Estimates, from a fitted model

Take the ML-estimated volume per atom of Sr2MnOsO6 to be 12.32 Å³. Take the ML-estimated volume per atom of Pd5Rh to be 14.39 Å³. Take the ML-estimated volume per atom of Li2Sm12Co2O21 (space group No. 15) to be 13.43 Å³. Take the ML-estimated volume per atom of NbH10C9Cl3O to be 12.10 Å³.